These calculated values have been blurred a little, so none is exact.

In approximate r2SCAN, the segregation energy at the most favorable site associated with F-doped Al at 800 K is about -0.9 eV.
Result for the C_N–Ge_Si pair in beta-Si3N4 (P6_3/m), approximate PBE0 level, association energy (C_N (q = 0) + Ge_Si (q = 0) ⇌ (C_N-Ge_Si) (q = 0), positive if bound): about 0.35 eV.
The short answer is that the approximate r2SCAN (VASP, unrelaxed, k points: 2) energy of segregation from the bulk for sample 1 of the contact of amorphous Ti0.50(Si,Ge)0.50 on Si0.5Ge0.5 with Ge replaced by Al at plane 4, site 3 (2 Ge and 2 Si neighbours) is -0.16 eV.
Based on approximate HSE06, the (4+/2+) CTL above the VBM for the Si_Zn–Sn_Zn pair in zincite (ZnO) (remark: Si_Zn–Sn_Zn(+4) may not be converged) is estimated at 1.5 eV.
Estimated association energy (neutral defects, positive if bound) for C on P's site next to Zn on In's site in zinc-blende InP (F-43m) (approximate HSE06): 0.0 eV.
Going by approximate HSE06, the (3+/2+) CTL above the VBM for the N_O–Zn_In pair in cubic In2O3 should be 0.94 eV.
Next is diffusion of interstitial gold in O4 Si1 Zr1 (I4_1/amd, zircon-type, q = -1), where approximate r2SCAN puts the migration barrier Em in the [0 0 1] direction at 0.7 eV.
